# Approximate values from a learned model for real and hypothetical materials

1. Li5Hf5Sn4BiP2 [#123]: ML-r²SCAN resistivity–mean free path product along the worst axis 101 ×10⁻¹⁶ Ω m²